# Surrogate-model predictions for materials that may not exist (not simulated directly)

[ML-r2SCAN meta-GGA] AlC2SbTi4 [P-6m2, #187], Vac(C)^× defect, C-rich conditions: ΔEf = 3.1 eV